Machine-learning estimates, not calculations

When ZnSe (110) grown on CrN (100) is calculated with estimated r2SCAN+rVV10, the work of separation W_sep is 0.69 J/m². We ran estimated r2SCAN+rVV10 on I4/mmm WSi2(110) on Pm-3m SrTl(110) and found that its work of separation W_sep is 2.07 J/m². When NbIr₃ (100) grown on Sc₅Si₃ (101̄0) is calculated with estimated r2SCAN+rVV10, the work of separation W_sep is 5.21 J/m². When AgScO₂ (011̄2) grown on K₂SiF₆ (111) is calculated with estimated r2SCAN+rVV10, the work of separation W_sep is 0.37 J/m². We ran estimated r2SCAN+rVV10 on Pm-3m ThRh3(100) on Im-3m V(100) and found that its work of separation W_sep is 7.14 J/m². When I4/mmm Tb2O2Te(101) on P-3m1 MgBr2(0001) is calculated with estimated r2SCAN+rVV10, the work of separation W_sep is 0.39 J/m². When ZrGeTe₄ (010) grown on Mg₂Ge (111) is calculated with estimated r2SCAN+rVV10, the work of separation W_sep is 0.38 J/m². When La (001)/Nb₂O₅ (100) is calculated with estimated r2SCAN+rVV10 (remark: this method failed a lab check: a work of adhesion's change between two substrates), the work of separation W_sep is 2.56 J/m². When Zr₅Si₃ (101̄0) grown on CaTiO₃ (001) is calculated with estimated r2SCAN+rVV10 (remark: this method failed a lab check: work of separation), the work of separation W_sep is 2.31 J/m². We ran estimated r2SCAN+rVV10 on LiF (100) grown on P₂O₅ (100) and found that its work of separation W_sep is 0.17 J/m². When Pd₃S (001) grown on Pt (110) is calculated with estimated r2SCAN+rVV10, the work of separation W_sep is 3.28 J/m². We ran estimated r2SCAN+rVV10 on Ca₃V₂O₈ (100) grown on CaGeN₂ (100) and found that its work of separation W_sep is 1.94 J/m². We ran estimated r2SCAN+rVV10 on NdGa₂ (0001) grown on GaGeTe (0001) (remark: this method failed a lab check: work of separation) and found that its work of separation W_sep is 1.44 J/m². When ZrN (100) grown on ErSb (100) is calculated with estimated r2SCAN+rVV10, the work of separation W_sep is 1.32 J/m². When HfGe₂ (010) grown on Bi₂In₄S₉ (001) is calculated with estimated r2SCAN+rVV10 (remark: this method failed a lab check: work of separation), the work of separation W_sep is 1.75 J/m². When Ti₅Al₂C₃ (0001) grown on BaMg₂Sb₂ (0001) is calculated with estimated r2SCAN+rVV10 (remark: this method failed a lab check: work of separation), the work of separation W_sep is 2.19 J/m². We ran estimated r2SCAN+rVV10 on I41/amd Mo2N(001) on Fm-3m Yb(100) and found that its work of separation W_sep is 2.13 J/m². When V₅Si₃ (100) grown on BaZrN₂ (001) is calculated with estimated r2SCAN+rVV10 (remark: this method failed a lab check: work of separation), the work of separation W_sep is 1.82 J/m². We ran estimated r2SCAN+rVV10 on cubic La (100) grown on hexagonal ZnS (101̄0) [4H polytype] (remark: this method failed a lab check: work of separation) and found that its work of separation W_sep is 2.07 J/m². When Ru (0001) grown on NiF₂ (110) is calculated with estimated r2SCAN+rVV10 (remark: this method failed a lab check: work of separation), the work of separation W_sep is 1.02 J/m². When ThOS (001) grown on ZnSb (100) is calculated with estimated r2SCAN+rVV10, the work of separation W_sep is 0.33 J/m². We ran estimated r2SCAN+rVV10 on Pm-3m HoMg(100) on Fm-3m Na2O(110) (remark: this method failed a lab check: work of separation) and found that its work of separation W_sep is 1.74 J/m². When Ti (0001) grown on PtGe₂ (010) is calculated with estimated r2SCAN+rVV10, the work of separation W_sep is 3.58 J/m². We ran estimated r2SCAN+rVV10 on NaMgF₃ (001) grown on cubic ZnS (110) and found that its work of separation W_sep is 0.76 J/m². When Fe₃O₄ (110) grown on LaSn₃ (110) is calculated with estimated r2SCAN+rVV10, the work of separation W_sep is 1.44 J/m². When GaP (111)A grown on RbErO₂ (101̄4) is calculated with estimated r2SCAN+rVV10, the work of separation W_sep is 0.97 J/m². We ran estimated r2SCAN+rVV10 on Ti₆Ge₅ (010) grown on PdCu₃ (100) and found that its work of separation W_sep is 3.32 J/m². We ran estimated r2SCAN+rVV10 on InGaSb₂ (100) [zincblende (110)] grown on HfPdSn (100) and found that its work of separation W_sep is 1.56 J/m². When Nb₄O₅ (100) grown on CuGaTe₂ (110) is calculated with estimated r2SCAN+rVV10 (remark: this method failed a lab check: work of separation), the work of separation W_sep is 1.81 J/m². We ran estimated r2SCAN+rVV10 on CsPbCl₃ (100) grown on LaCuO₂ (011̄2) and found that its work of separation W_sep is 0.69 J/m². We ran estimated r2SCAN+rVV10 on TbMg (100) grown on CuGaO₂ (011̄2) (remark: this method failed a lab check: work of separation) and found that its work of separation W_sep is 2.72 J/m². When Cd (0001)/HfN (001) is calculated with estimated r2SCAN+rVV10 (remark: this method has passed no lab check, and failed one on pairs that react), the work of separation W_sep is 1.62 J/m².